Q: What does ML-r²SCAN with HSE06 band edges give for an IrTe₂ contact to BeTe(110) (remark: this method failed a lab check)?
A: The electron barrier height is 2.06 eV.

Q: What does ML-DFT (r2SCAN) give for amorphous Co₀.₇B₀.₂₆Ti₀.₀₄ alloy (remark: a learned potential made the glass; the modulus is about 15% above a fully relaxed glass's)?
A: The tensile modulus is 195 GPa.

Task: estimate the ML model of a learned potential result for a-Ge₀.₅₈Si₀.₃₃La₀.₀₉O₁.₉₆.
Answer: dens. 3.18 g/cm^3

Task: estimate the ML-DFT (r2SCAN) result for Ga₃RhU (space group Pnma).
Answer: heat of formation -0.59 eV per atom

Q: What does ML-DFT (r2SCAN) give for H18C17BrNO3 (space group Pnnm)?
A: The electronic dielectric constant is 2.75.

Task: estimate the ML-HSE06 + spin-orbit coupling result for the In₀.₆₈₇₅Al₀.₁₈₇₅Ga₀.₁₂₅P/AlAs heterojunction, strained to Si (001) (remark: this method failed a lab check).
Answer: valence-band offset (In₀.₆₈₇₅Al₀.₁₈₇₅Ga₀.₁₂₅P minus AlAs) 0.04 eV

Task: estimate the ML-r²SCAN with HSE06 band edges result for a CaAg contact to AlGaN₂(0001) (remark: this method failed a lab check).
Answer: electron barrier height 1.45 eV

Task: estimate the ML-DD-RSH-CAM result for P on S's site in HfS2 (space group R-3m) (remark: further charges may be stable).
Answer: ε(-/0) − E_v 0.86 eV

Q: What does ML-DFT (r2SCAN) give for AlBaF₅ (space group C2/m)?
A: The estimated E_g is 7.71 eV.

Task: estimate the ML-DFT (r2SCAN) result for Na₃LuP₂O₈ (space group P31c).
Answer: static dielectric constant 9.1

Task: estimate the ML-r²SCAN+rVV10 result for SnIn₂Te₂ (space group C2/m).
Answer: plasma frequency 1.88 eV

Task: estimate the ML-r²SCAN with HSE06 band edges result for H on Se's site in AgAlGeSe4 (space group I-4) (remark: further charges may be stable).
Answer: ε(-/0) − E_v 1.18 eV

Task: estimate the ML-r²SCAN+rVV10 with HSE06 band edges result for Sr(0001) on top of ScNiSb(110) (remark: this method failed a lab check).
Answer: electron barrier height 0.33 eV

Task: estimate the ML-DFT (r2SCAN) result for a-Zn₀.₃₅Ga₀.₃₄Mg₀.₁₇Sn₀.₁₄O₁.₃₁ (remark: a learned potential made the glass).
Answer: static relative permittivity ε_r 12.4

Task: estimate the ML-DFT (r2SCAN) result for Zn solute in Pt at 800 K.
Answer: ΔG_seg at grain boundaries 0.02 eV

Q: What does ML-hybrid DFT (HSE06) give for In2NpBr4F2 (space group C2/m)?
A: The estimated E_g is 2.45 eV.

Q: What does ML-DFT (r2SCAN) give for a Fe₃Pt contact to InGaP₂(001)?
A: The specific interface energy γ_i is 1.31 J/m^2.

Task: estimate the ML-hybrid DFT (HSE06) result for a-Si₀.₆₉Sc₀.₃₁O₁.₈₄ (remark: a learned potential made the glass).
Answer: estimated E_g (with band tails) 5.63 eV

Task: estimate the ML-DFT (r2SCAN) result for AuNi4S8 (space group F-43m).
Answer: ħω_p (r²SCAN) 2.43 eV

Q: What does ML-r²SCAN+rVV10 with HSE06 band edges give for MnIr(110) on top of SiC(110) (F4̄3m) (remark: this method failed a lab check)?
A: The electron barrier height is 0.75 eV.

Q: What does ML-DFT (r2SCAN) give for In₂Nb₅Cs₃B₄N₈ (space group P3m1)?
A: The electron-phonon resistivity at 300 K is 27.9 μΩ-cm.

Task: estimate the ML-r²SCAN with hybrid band edges result for amorphous Ti0.6Ta0.4O1.34N0.57 on Si (remark: a learned potential made the glass; this method failed a lab check).
Answer: CBO (Ti₀.₆Ta₀.₄O₁.₃₄N₀.₅₇ minus Si) -0.07 eV

Q: What does ML-r²SCAN+U give for PdMg₂F₆ (space group P6₃) (at 300 K)?
A: The lattice thermal conductivity κ_l in the absence of isotopic disorder is 7.1 W/m·K.

Task: estimate the ML-r²SCAN+rVV10 with HSE06 band edges result for HfSiO₄(101) covered by YOF(0001).
Answer: valence-band offset (YOF minus HfSiO₄) -0.46 eV

Task: estimate the ML-hybrid DFT (HSE06) result for ULi₂Na₂S₄ (space group C2/m).
Answer: estimated E_g 2.54 eV

Task: estimate the ML-r²SCAN+rVV10 result for a neutral As vacancy in In₂Sr₃As₄ (space group Pnnm) (As-rich).
Answer: formation enthalpy 2.36 eV

Q: What does ML-DFT (r2SCAN) give for a Cu contact to AlAs(001)?
A: The specific interface energy γ_i is 1.20 J/m^2.

Q: What does ML-DFT (r2SCAN) give for a PtNiFe₆Sc₄(001) slab (space group P4/nmm)?
A: The electron work function is 3.57 eV.

Task: estimate the ML-r²SCAN+rVV10 result for amorphous Ag₀.₇₈Sb₀.₂₂ alloy (remark: a learned potential made the glass).
Answer: tensile modulus 49.2 GPa

Q: What does ML-DFT (r2SCAN) give for a ZrN contact to ZnS(110)?
A: The specific interface energy γ_i is 0.98 J/m^2.

Task: estimate the ML model of a dielectric-dependent hybrid + spin-orbit coupling result for Ba0.5Pb0.5ZrO3/LaInO3 on Sr0.5Pb0.5HfO3(001) (remark: this method failed a lab check).
Answer: conduction-band offset (LaInO₃ minus Ba₀.₅Pb₀.₅ZrO₃) 0.23 eV

Q: What does ML-r²SCAN+rVV10 give for W(110)/YB₆(111) (calcium hexaboride structure) (remark: this method failed a lab check)?
A: The interface separation energy is 3.49 J/m^2.